# ML estimates for possibly hypothetical materials

[ML-DFT (r2SCAN)] Ir6CuBeGa4 in P4mm, tetragonal: E_coh = 5.55 eV/atom